Estimates, from a fitted model

Columns: ML-estimated thermal conductivity [W/(m K)]; ML-estimated atomic volume [Å³]; ML-estimated bulk modulus [GPa]; ML-estimated elastic modulus [GPa]
InSnTe3 | 0.56, 32.9, 29.2, 34
Rb3Nd0.97Pr0.03Br6 | 0.58, 40.1, 13.4, 16
Nb0.02Sb7.98O9 | 2.8, 17.80, 34.5, 55
manganese monofluoride (MnF) | 5.6, 13.41, 72, 80
Na3O21Rb19Ta4 | 0.76, 20.6, 39.0, 41
Ba6MoO8 (space group I4/mmm) | 1.4, 19.23, 78, 90
Na2SnS3 | 1.5, 24.8, 24.7, 31
Eu2SrAs2 | 2.0, 31.0, 43.8, 68